Machine-learning estimates, not calculations

At the surrogate HSE06 level, a pair made of boron at a substitutional site and interstitial nitrogen in germanium shows a binding energy (positive if they attract) (Fermi level at the conduction band's bottom) of 0.45 eV.

According to estimated HSE06, a pair made of a nitrogen antisite on the silicon site and selenium at the nitrogen position in sinoite (disilicon dinitride oxide) has a binding energy (positive if they attract) (N_Si(-1) + Se_N(+1) → N_Si–Se_N(0)) of 2.68 eV.

At the ML-HSE06 level, a pair made of iodine at the phosphorus position and interstitial beryllium in gallium(III) phosphide shows a binding energy (positive if they attract) (I_P(+2) + Be_i(+2) → I_P–Be_i(+4)) of -1.66 eV.

At the ML-predicted HSE06 level, a pair made of beryllium at the silicon position and palladium at the silicon position in 4H-silicon carbide (P63mc, hexagonal) shows a binding energy (positive if they attract) (Be_Si(-1) + Pd_Si(0) → Be_Si–Pd_Si(-1)) of 0.49 eV.

At the ML-estimated HSE06 level, a pair made of beryllium at the gallium position and tantalum at the gallium position in IGZO (P2/m, monoclinic) (ordered mixed crystal) shows a binding energy (positive if they attract) (between neutral defects) of 3.17 eV.

At the ML-HSE06 level, a pair made of scandium at the titanium position and tin at the titanium position in tetragonal strontium titanium oxide (I4/mcm, tetragonal) shows a binding energy (positive if they attract) (Sc_Ti(-1) + Sn_Ti(0) → Sc_Ti–Sn_Ti(-1)) of -0.19 eV.

According to ML-estimated HSE06, Si on B's site next to interstitial Ni in h-BN (P63/mmc) has a binding energy (positive if they attract) (Fermi level at the conduction band's bottom) of 1.03 eV.

At the estimated HSE06 level, Li on Ga's site next to Te on O's site in beta-Ga2O3 (C2/m) shows a binding energy (positive if they attract) (Li_Ga(0) + Te_O(+2) → Li_Ga–Te_O(+2)) of 4.57 eV.